Surrogate-model predictions

| Compound | Method | Remark | Interfacial work of separation [J/m^2] |
|---|---|---|---|
| LaRu₂(110) on a Ni₃Ge(100) substrate | ML-estimated r2SCAN+rVV10 | - | 4.29 |
| Bi₂Ru₂O₇(111) on a PtTe₂(0001) substrate | ML-estimated r2SCAN+rVV10 | - | 0.59 |
| YPt₃(111) on a NiSi₂(111) substrate | ML-estimated r2SCAN+rVV10 | - | 3.15 |
| RuAl(110) on a BaZnF₄(010) substrate | ML-estimated r2SCAN+rVV10 | this method failed a lab check: work of separation | 0.57 |
| PtTe₂(0001) on a CoAl(100) substrate | ML-estimated r2SCAN+rVV10 | - | 2.62 |
| YGe₃(010) on a SnS(100) substrate | ML-estimated r2SCAN+rVV10 | this method failed a lab check: work of separation | 1.37 |
| PdGa(100) on a Zn₃Mo₂O₉(101) substrate | ML-estimated r2SCAN+rVV10 | this method failed a lab check: work of separation | 0.64 |
| R-3c Cr2O3(01-12) on Cmc21 Si2N2O(110) | ML-estimated r2SCAN+rVV10 | - | 3.14 |
| Tm(101̄0) on a Na₂PtO₂(011) substrate | ML-estimated r2SCAN+rVV10 | this method failed a lab check: work of separation | 1.33 |
| Fm-3m InTe(110) on Ima2 Sr2In2O5(100) | ML-estimated r2SCAN+rVV10 | this method failed a lab check: work of separation | 1.88 |
| TiGa₃(001) on a SrBi₂Ta₂O₉(100) substrate | ML-estimated r2SCAN+rVV10 | this method failed a lab check: work of separation | 2.68 |
| Ti₂AlN(0001) on a NbB₂(101̄1) substrate | ML-estimated r2SCAN+rVV10 | - | 4.64 |